Surrogate-model predictions for possibly hypothetical materials:

| Crystal | Space group | Theory | Result |
|---|---|---|---|
| Al2Zr2O7 | C2/m | ML-r2SCAN | bulk modulus −V(∂P/∂V) 157 GPa |
| NaLiHfCl6 | P-31c, #163 | ML-r2SCAN+rVV10 | energy of the next conduction band above the lowest one 0.00 eV |